Estimated by a model fitted to DFT

ML-estimated r2SCAN+rVV10 predicts that a CaZn2As2 (0001) (P-3m1)/strontium nitride iodide (0001) (R-3m) stack has a work of separation of 0.25 J/m².
ML-estimated r2SCAN+rVV10 predicts that an YPt2 (100) (Fd-3m)/platinum(II) sulfide (101) (P42/mmc) stack (remark: this method failed a lab check: work of separation) has a work of separation of 2.62 J/m².